Approximate values: calculated results with some random noise added.

Checked the approximate r²SCAN+rVV10 with HSE06 band edges conduction offset (film less substrate) for cubic Gd$_{2}$O$_{3}$(110)/tetragonal BaSrTi$_{2}$O$_{6}$(100) [perovskite (110)] (remark: 4f levels left out) and got 2.09 eV.
Density functional theory with approximate r²SCAN+rVV10 with HSE06 band edges puts the conduction offset (film less substrate) for trigonal Ge$_{2}$Sb$_{2}$Te$_{5}$(0001)/SiC(110) (F-43m) at about -0.61 eV.
We report the approximate r²SCAN+rVV10 with HSE06 band edges conduction offset (film less substrate) for cubic ZnSe(110)/tetragonal ZnGeP$_{2}$(101) as about -0.3 eV.
Applied to trigonal PbSb$_{2}$O$_{6}$(10-12)/hexagonal GaN(11-20), approximate r²SCAN+rVV10 with HSE06 band edges gives the conduction offset (film less substrate) as about -0.91 eV.
For I41/amd ScPO4(100) on P63/mmc CuScO2(10-10), the approximate r²SCAN+rVV10 with HSE06 band edges conduction offset (film less substrate) is -1.27 eV.
In the approximate r²SCAN+rVV10 with HSE06 band edges description of P4/nmm SnO(001) on F-43m SiC(100), the conduction offset (film less substrate) is -0.66 eV.
When tetragonal Si$_{3}$Ge(110) [diamond structure (100)]/tetragonal Cu$_{2}$HgGeS$_{4}$(001) is treated with approximate r²SCAN+rVV10 with HSE06 band edges, the conduction offset (film less substrate) is about -0.21 eV.
Our approximate r²SCAN+rVV10 with HSE06 band edges estimate of the conduction offset (film less substrate) for rhombohedral CaPtF$_{6}$(01-12)/tetragonal SrO$_{2}$(001) is -2.63 eV.
This section concerns orthorhombic FeAs$_{2}$(101)/tetragonal AgLaOS(001), whose conduction offset (film less substrate) in approximate r²SCAN+rVV10 with HSE06 band edges is about -1.44 eV.
Note that the approximate r²SCAN+rVV10 with HSE06 band edges conduction offset (film less substrate) for orthorhombic Bi$_{2}$Al$_{4}$O$_{9}$(001)/tetragonal SrO$_{2}$(001) is about -1.3 eV.
The approximate r²SCAN+rVV10 with HSE06 band edges functional places the conduction offset (film less substrate) for Pnma LaYO3(100) on Pbcn Rh2S3(001) at 3.42 eV.
